Output of a DFT surrogate for possibly hypothetical materials (not first-principles results):

In₀.₃₇₅Al₀.₆₂₅N/InP heterojunction, strained to AlN (101̄0) / ML-HSE06 with spin–orbit coupling (remark: this method failed a lab check) / valence band lineup (In₀.₃₇₅Al₀.₆₂₅N measured from InP): -0.57 eV
P42/mnm TiO2(110) on Fm-3m PbSe(100) / ML-r2SCAN+rVV10 (remark: this method failed a lab check) / ideal work of separation (W_sep): 0.39 J m-2
SnGa₃/InGaAs₂(110) Schottky junction / ML-r2SCAN with HSE06 band edges (remark: this method failed a lab check) / n-SBH: 0.08 eV
Zn3MoO4 [Pm-3m], (100) surface / an ML model of the study of adsorption in HSE06 (starting from r2SCAN's structures) / ΔE_H* (HSE06): -0.48 eV
SrHfTi₂O₇ (strontium hafnium titanium oxide) [No. 119], O-site S (SO) / ML-r2SCAN with HSE06 band edges (remark: further charges may be stable) / (+1/0) thermodynamic transition level above the valence band edge: 1.56 eV
PdSb [Cmc21], (100) surface / ML-DFT-r2SCAN / surface energy γ: 0.66 J m-2
intermetallic Co₉Al(010) surface [No. 65] / ML-RPBE / E_ads(C) from RPBE: 1.66 eV
Cd3BeTe4 [P-43m], at 300 K / ML-DFT-r2SCAN / lattice contribution to thermal conductivity in the isotopically pure limit: 4.8 W m-1 K-1
Ti₃Ge₂ (titanium germanide) [No. 127], (001) slab / an ML model of the study of adsorption in HSE06+D4 (starting from r2SCAN's structures) / ΔE_ads of H (HSE06-D4): -1.26 eV
intermetallic CsTa₂ZrSn₆ [No. 193] / ML-DFT-r2SCAN / bulk modulus: 40.5 GPa
Ca9Y4Al2Pd5 [P42/mmc], (100) surface / ML-DFT-r2SCAN / E_vac − EF: 2.85 eV
MgGaSe₂ (magnesium gallium selenide) [No. 72], temperature: 300 / ML-r2SCAN+rVV10 / isotropic average of the lattice thermal conductivity tensor at room temperature without isotopic disorder (phonon Boltzmann equation, r2SCAN meta-GGA): 2.43 W m-1 K-1